Surrogate-model predictions

Crystal  Symmetry  Case  Functional  Result
HfO2  Pca21  Lu on Hf's site next to O on Hf's site  surrogate HSE06  binding energy of the pair in charge state -6 -0.14 eV
4H-SiC  -  B_C-Ge_C pair  ML-predicted HSE06  binding energy with pair and constituents neutral 0.64 eV